Estimates for ideal, clean interfaces

| Crystal | Theory | Remark | Work of separation [J/m²] |
|---|---|---|---|
| cubic Yb(100) on body-centered cubic Ta(110) | surrogate r2SCAN+rVV10 | - | 2.4 |
| tetragonal Ta3B2(110) on orthorhombic SrSn(010) | surrogate r2SCAN+rVV10 | - | 1.9 |
| tetragonal TaP(103) on CsCl-type VTc(110) | surrogate r2SCAN+rVV10 | - | 4.2 |
| cubic Ir(100) on rhombohedral Pt2Te3(0001) | surrogate r2SCAN+rVV10 | - | 2.4 |
| P63/mmc Co(0001) on Pm-3m VTc(110) | surrogate r2SCAN+rVV10 | - | 5 |
| face-centered cubic Pt(100) on tetragonal FePt(101) | surrogate r2SCAN+rVV10 | - | 4.2 |
| tetragonal MgF2(110) on orthorhombic RuSb2(010) | surrogate r2SCAN+rVV10 | - | 0.4 |
| cubic HfB12(111) on cubic CoAl(111) | surrogate r2SCAN+rVV10 | - | 5.2 |
| orthorhombic SrSn(010) on trigonal HfTe2(0001) | surrogate r2SCAN+rVV10 | - | 0.8 |
| cubic Pd3Sn(111) on monoclinic ScAl3N4(010) [wurtzite (11-20)] | surrogate r2SCAN+rVV10 | this method failed a lab check: work of separation | 1.7 |
| Fe(110)/LiAlO2(100) stack | surrogate r2SCAN+rVV10 | this method failed a lab check: a work of adhesion's change between two substrates | 0.9 |
| cubic Co3O4(100) on cubic Cu3TaSe4(100) | surrogate r2SCAN+rVV10 | - | 1.3 |
| P-3m1 Pr2O3(0001) on I-42d MgGeP2(110) | surrogate r2SCAN+rVV10 | - | 1.2 |
| orthorhombic BaPd(010) on half-Heusler YNiSb(110) | surrogate r2SCAN+rVV10 | this method failed a lab check: work of separation | 1.3 |
| Pm-3m YPd3(110) on P21/c Ba3As14(010) | surrogate r2SCAN+rVV10 | this method failed a lab check: work of separation | 1.8 |
| tetragonal MoB(001) on orthorhombic FeB(001) | surrogate r2SCAN+rVV10 | - | 3.9 |